Rough figures, taken from calculations and perturbed at random.

In this work, the transition level below conduction band (0/-2) for Al on Hf's site next to interstitial H in HfO2 (Pca21) at the approximate hybrid DFT (HSE06) level is about 2.18 eV.
The predicted transition level below conduction band (-2/-3) for W_{Hf}–Sr_{Hf} in ordered Hf0.5Zr0.5O2 (Pc, an ordered alloy), using approximate hybrid DFT (HSE06), is about 0.8 eV.
In the case of B_{Al}–B_{Al} in w-aluminium nitride, the transition level below conduction band (+1/0) from approximate hybrid DFT (HSE06) is 4.5 eV.
The transition level below conduction band (-1/-3) for V_{O}–N_{O} in zircon-type ZrSiO4, according to approximate hybrid DFT (HSE06), is -0.3 eV.
For V_{Al}–C_{Al} in alpha-aluminum(III) oxide (R-3c), we find the approximate hybrid DFT (HSE06) transition level below conduction band (0/-1) to be 6.5 eV.
